According to ML-DFT (r2SCAN), ordered Rb0.75Li0.25F (space group #167) (absolute temperature 300 K) has a monoisotopic lattice thermal conductivity of 1.0 W/(m K).
At the ML-DFT (r2SCAN) level, CsRbZnSiTe4 (space group #15) (temperature: 300) shows an isotopically pure average lattice thermal conductivity at 300 K (r2SCAN, BTE) of 0.29 W/(m K).
At the ML-DFT (r2SCAN) level, Al2TeSe2 (space group Cc) (at 300 K) shows a monoisotopic lattice thermal conductivity of 5 W/(m K).
According to ML-DFT (r2SCAN), CuCd2InSe4 (space group #121) (temperature: 300) has an isotopically pure average lattice thermal conductivity at 300 K (r2SCAN, BTE) of 5 W/(m K).
According to ML-DFT (r2SCAN), Zn2TiGeN4 (space group #82) (absolute temperature 300 K) has a monoisotopic lattice thermal conductivity of 44 W/(m K).
According to ML-r2SCAN+D4, SiAs2 (space group #55) has an isotopically pure average lattice thermal conductivity at 300 K (r2SCAN, BTE) of 17 W/(m K).
According to ML-DFT (r2SCAN), Sn3N4 (space group #220) (absolute temperature 300 K) has a monoisotopic lattice thermal conductivity of 43 W/(m K).
According to ML-DFT (r2SCAN), Ce2HfTl11CuS11 (space group P-1) (at 300 K) has a monoisotopic lattice thermal conductivity of 0.4 W/(m K).
According to ML-r2SCAN+rVV10, ordered Cd0.5Zn0.5Te0.5Se0.5 (space group #160) (absolute temperature 300 K) has a monoisotopic lattice thermal conductivity of 6 W/(m K).
At the ML-DFT (r2SCAN) level, KZnScS3 (space group Cmcm) shows an isotopically pure average lattice thermal conductivity at 300 K (r2SCAN, BTE) of 2.4 W/(m K).
At the ML-r2SCAN+rVV10 level, Ag2MgSnTe4 (space group I-4) (at 300 K) shows a monoisotopic lattice thermal conductivity of 1.0 W/(m K).
According to ML-DFT (r2SCAN), Y6AgIn3Se14 (space group P-1) (temperature: 300) has an isotopically pure average lattice thermal conductivity at 300 K (r2SCAN, BTE) of 0.7 W/(m K).
According to ML-r2SCAN+U, CaMg3Pd2F16 (space group #15) (absolute temperature 300 K) has a monoisotopic lattice thermal conductivity of 2.4 W/(m K).
At the ML-r2SCAN+rVV10 level, Ge2Bi2Se5 (space group #164) (absolute temperature 300 K) shows a monoisotopic lattice thermal conductivity of 1.4 W/(m K).
At the ML-DFT (r2SCAN) level, CsHgAlSe3 (space group P21/c) (temperature: 300) shows an isotopically pure average lattice thermal conductivity at 300 K (r2SCAN, BTE) of 0.32 W/(m K).
At the ML-DFT (r2SCAN) level, Li4SnO4 (space group #63) shows an isotopically pure average lattice thermal conductivity at 300 K (r2SCAN, BTE) of 7 W/(m K).
At the ML-DFT (r2SCAN) level, AcGa3O6 (space group #13) (temperature: 300) shows an isotopically pure average lattice thermal conductivity at 300 K (r2SCAN, BTE) of 2.8 W/(m K).
According to ML-DFT (r2SCAN), K4CdBi2 (space group #194) has an isotopically pure average lattice thermal conductivity at 300 K (r2SCAN, BTE) of 0.6 W/(m K).
At the ML-DFT (r2SCAN) level, Ba2AlTaO6 (space group Fm-3m) (temperature: 300) shows an isotopically pure average lattice thermal conductivity at 300 K (r2SCAN, BTE) of 10 W/(m K).
According to ML-r2SCAN+rVV10, Tm3ScS6 (space group #206) (temperature: 300) has an isotopically pure average lattice thermal conductivity at 300 K (r2SCAN, BTE) of 5 W/(m K).
At the ML-DFT (r2SCAN) level, Hg3V2O8 (space group #70) (absolute temperature 300 K) shows a monoisotopic lattice thermal conductivity of 1.2 W/(m K).
According to ML-r2SCAN+rVV10, ordered Hf0.0625Ti0.9375S2 (space group #166) has an isotopically pure average lattice thermal conductivity at 300 K (r2SCAN, BTE) of 3 W/(m K).
According to ML-r2SCAN+rVV10, BaSr2Tl12Te9 (space group I4/mcm) (at 300 K) has a monoisotopic lattice thermal conductivity of 0.4 W/(m K).
According to ML-DFT (r2SCAN), Cs10In9Ga3I8N16 (space group Cc) (at 300 K) has a monoisotopic lattice thermal conductivity of 0.5 W/(m K).
According to ML-DFT (r2SCAN), In3Ga2Ag3Se8S3 (space group P21) (at 300 K) has a monoisotopic lattice thermal conductivity of 0.7 W/(m K).
At the ML-r2SCAN+rVV10 level, CsTbSe2 (space group R-3m) (at 300 K) shows a monoisotopic lattice thermal conductivity of 3.0 W/(m K).
At the ML-DFT (r2SCAN) level, BaLi2Ca2GeF13 (space group Pbcm) (at 300 K) shows a monoisotopic lattice thermal conductivity of 1.3 W/(m K).
According to ML-DFT (r2SCAN), ordered Mg0.5Zn0.5GeP2 (space group #82) (absolute temperature 300 K) has a monoisotopic lattice thermal conductivity of 24 W/(m K).
At the ML-r2SCAN+rVV10 level, YAu2O4 (space group #15) shows an isotopically pure average lattice thermal conductivity at 300 K (r2SCAN, BTE) of 13 W/(m K).
At the ML-r2SCAN+rVV10 level, Cu3TaTeSe2S (space group #8) shows an isotopically pure average lattice thermal conductivity at 300 K (r2SCAN, BTE) of 5 W/(m K).
At the ML-r2SCAN+rVV10 level, MnSbSiO8 (space group C2221) shows an isotopically pure average lattice thermal conductivity at 300 K (r2SCAN, BTE) of 5 W/(m K).
At the ML-DFT (r2SCAN) level, Lu4TiSn3O14 (space group #166) shows an isotopically pure average lattice thermal conductivity at 300 K (r2SCAN, BTE) of 1.8 W/(m K).